Estimates for ideal, clean interfaces

{"formula": "Zr(10-10)/CaTi2O4(021) stack", "xc": "estimated r2SCAN+rVV10", "work of separation [J/m²]": 3.4}
{"formula": "FeCo(110)/SrPd2(100) stack", "xc": "estimated r2SCAN+rVV10", "work of separation [J/m²]": 2.6}
{"formula": "ThNi2(0001)/YGe(010) stack", "xc": "estimated r2SCAN+rVV10", "work of separation [J/m²]": 3.3}
{"formula": "CrO2(100)/VTc(100) stack", "xc": "estimated r2SCAN+rVV10", "work of separation [J/m²]": 3.9}
{"formula": "V(110)–B-terminated ScB2(0001) (aluminium diboride type) interface", "xc": "estimated r2SCAN+rVV10", "remark": "this method has passed no lab check, and failed one on pairs that react", "work of separation [J/m²]": 7}
{"formula": "Nb(110) on N-ended TaN(11−21) (ε-TaN structure)", "xc": "estimated r2SCAN+rVV10", "remark": "this method has passed no lab check, and failed one on pairs that react", "work of separation [J/m²]": 4}
{"formula": "Ag3Sn(001)/Mo2C(101) stack", "xc": "estimated r2SCAN+rVV10", "work of separation [J/m²]": 2.6}
{"formula": "Cr3Si(111)/MoSe2(0001) stack", "xc": "estimated r2SCAN+rVV10", "remark": "this method failed a lab check: work of separation", "work of separation [J/m²]": 1.4}